Machine-learning estimates, not calculations

## wurtzite CuI (11-20) with a Nb5Se4 (110) overlayer
estimated r2SCAN+rVV10 results
remark: this method failed a lab check: work of separation
interface separation energy: 0.42 J m-2